AgAlSe₂(103) covered by TiO₂(100) (P4₂/mnm), coincidence cell 3 by ML-r²SCAN+rVV10 → dipole-induced potential shift at the interface -0.61 eV
rhombohedral CuAlO₂(011̄2) covered by SnS₂(0001) by ML-r²SCAN+rVV10 → dipole-induced potential shift at the interface 0.36 eV
Fm-3m MgSe(100) on F-43m BeS(110) by ML-r²SCAN+rVV10 → dipole-induced potential shift at the interface -0.68 eV
Xe(110) covered by WSi₂(001) by ML-r²SCAN+rVV10 → dipole-induced potential shift at the interface 0.35 eV
AgScO₂(0001) covered by CdTe(100) by ML-r²SCAN+rVV10 → dipole-induced potential shift at the interface 1.37 eV
BP(110) covered by Ca₂ZnN₂(001) by ML-r²SCAN+rVV10 → dipole-induced potential shift at the interface -2.72 eV
NaBr(110) covered by AgGaS₂(101) by ML-r²SCAN+rVV10 → dipole-induced potential shift at the interface 1.06 eV
cubic GaN(110) covered by AlSb(110) by ML-r²SCAN+rVV10 → dipole-induced potential shift at the interface 0.15 eV
BiInO₃(110) covered by ZrNi₃(0001) by ML-r²SCAN+rVV10 → dipole-induced potential shift at the interface 0.52 eV
La₂Zr₂O₇(110) covered by Pb(111) by ML-r²SCAN+rVV10 → dipole-induced potential shift at the interface 0.87 eV
NaI(100) covered by B(011̄2) by ML-r²SCAN+rVV10 → dipole-induced potential shift at the interface 1.61 eV
P63/mmc Zr3Al3C5(0001) on P42/mnm TiO2(101) by ML-r²SCAN+rVV10 → dipole-induced potential shift at the interface -1.61 eV